Task: estimate the ML-r2SCAN+rVV10 result for Zn2AuP3 (space group P21/c).
Answer: electron band mass 0.266 m₀

Task: estimate the ML-r2SCAN+rVV10 result for Gd(NO3)3·6H2O (space group P-1).
Answer: electron band mass 18.4 m₀

Q: What does ML-r2SCAN+rVV10 give for triclinic ThCl₂ (space group P-1, No. 2)?
A: The electron band mass is 2.71 m₀.

Q: What does ML-r2SCAN+rVV10 give for orthorhombic Cu₂AgCsI₄ (space group I222, No. 23)?
A: The electron band mass is 0.58 m₀.

Task: estimate the ML-r2SCAN result for triclinic Co₂LiSr₂NaH₁₂ (space group P-1, No. 2).
Answer: electron band mass 1.19 m₀

Task: estimate the ML-r2SCAN+rVV10 result for Sr5Tl20Te5Se6S4 (space group P-1).
Answer: electron band mass 0.33 m₀

Q: What does ML-r2SCAN give for triclinic Zn₈Cd₇HgSe₈S₈ (space group P1, No. 1)?
A: The electron band mass is 0.150 m₀.

Task: estimate the ML-r2SCAN result for orthorhombic Co₃Ca₂SrK₃F₁₈ (space group Pmc2₁, No. 26).
Answer: electron band mass 40 m₀

Q: What does ML-r2SCAN+rVV10 give for monoclinic InNa₃Br₆ (space group P2₁/c, No. 14)?
A: The electron band mass is 0.79 m₀.

Q: What does ML-r2SCAN+rVV10 give for monoclinic NpSbBr₆ (space group C2, No. 5)?
A: The electron band mass is 17.6 m₀.

Task: estimate the ML-r2SCAN result for LaO(OH) (space group Pnma).
Answer: electron band mass 0.90 m₀

Task: estimate the ML-r2SCAN result for K2CaZn3F10 (space group C2/c).
Answer: electron band mass 0.56 m₀